ML-HSE gives the Mg4 Mn1 O5 (60-1) surface (space group C2/m) (from the bulk band edges) an E_vac − E_VBM of 4.32 eV.
ML-r²SCAN predicts that neutral Va_Si in O4 Si2 Tl1 (space group R-3m) (at the Si-rich extreme) has a formation energy of 6.43 eV.
ML-r²SCAN predicts that amorphous Al19Si13.8Ta4.5O54N8.8 (remark: a learned potential made the glass) has a formation energy per atom (ΔEf) of -2.71 eV/atom.
ML-r²SCAN predicts that As6HgTe2 (space group I4mm) has a Drude plasma energy ħΩ_p of 3.35 eV.
ML-r²SCAN gives the O1 Pd8 (110) surface (space group I4/mmm) a γ_surf of 1.47 J m-2.
ML-r²SCAN+rVV10 gives amorphous Al78P22 oxynitride with 20% N (remark: a learned potential made the glass) a formation energy per atom (E_form) of -2.65 eV/atom.
ML-r²SCAN predicts that Mg3Zn4GeSe5S4 (space group Pnma) has a CBM effective mass of 0.29 m0.
ML-r²SCAN predicts that the In1 Li1 Mg2 O5 Zn1 (100) surface (space group P1) has an E_vac − E_VBM of 5.64 eV.